Estimates, from a fitted model

Columns: ML-estimated volume per atom [Å³]; ML-estimated highest phonon frequency [meV]
Sn$_{0.02}$Yb$_{1.98}$Ag$_{4}$As$_{3}$, 20.1, 25.4
LaDy₃FeSe₇, 24.0, 29.7
CaEr$_{2}$S$_{4}$, 23.3, 41.0
Fe$_{0.1}$Co$_{0.9}$, 11.31, 34.3
Ce$_{3}$BCCl$_{3}$, 21.7, 84.4
InTe$_{3}$Zr$_{2}$, 26.2, 25.9
Zn$_{15}$Dy$_{2}$Ge$_{2}$, 16.52, 30.0
rhombohedral MnS$_{3}$ (R$\bar{3}$c), 19.23, 60.5
Sr$_{3}$Br$_{2}$Se$_{2}$, 31.8, 21.7
Mg$_{7}$B$_{4}$Se$_{13}$, 22.4, 102
Pd$_{2}$LiBSe$_{3}$F$_{2}$, 18.29, 128
Ti2Al2CuO7F2, 10.73, 110
Ca2.7Sr0.3Zn2P2H4CO14, 10.49, 296
B$_{2}$H$_{4}$C$_{6}$SeP$_{2}$Cl$_{6}$, 17.64, 352
Sn$_{5}$Mg$_{4}$K$_{5}$H$_{4}$S$_{17}$N, 24.7, 143
TeH6Ge2Se2NO8 (P21/c), 12.45, 305